At the ML-r²SCAN with HSE06 band edges level, a C dopant on an O site in BaAg2O2 (#141) (remark: further charges may be stable) shows an E(0/-) - E_VBM of 2.25 eV.
According to ML-DD-r²SCANH with spin-orbit coupling, CsSeS5 (#1) has an estimated E_gap of 3.09 eV.
At the ML-r²SCAN level, MgNi2O3 (#36) (remark: without LO-TO splitting) shows a highest-frequency Γ mode without LO–TO splitting of 601 1/cm.
At the ML-r²SCAN level, the (130) facet of Tb2Fe3Ag (#83) shows a vacuum work function of 3.38 eV.
At the ML-HSE06+SOC level, the In0.125Ga0.875Sb/GaSb heterojunction on a (001) In0.1875Al0.8125As substrate (remark: this method failed a lab check) shows a conduction band offset (GaSb relative to In0.125Ga0.875Sb) of 0.11 eV.
At the ML-r²SCAN level, a dilute Al solute in V (P63/mmc) shows a solution energy relative to the elemental solute of -0.80 eV.
At the ML-r²SCAN level, TmB2C2 (#127) (remark: 4f levels left out) shows an estimated E_gap of 0.00 eV.
At the ML-r²SCAN level, NiGaSeS (#9) shows a high-frequency relative permittivity of 10.6.